Estimates for ideal, clean interfaces

[surrogate r2SCAN+rVV10] cubic Ta (110) with a cubic LaRu2 (111) overlayer: work of separation = 3.14 J/m²
[surrogate r2SCAN+rVV10] P63/mcm Y5Ge3(10-10) on Pm-3m Ti3AlN(100): work of separation = 2.44 J/m²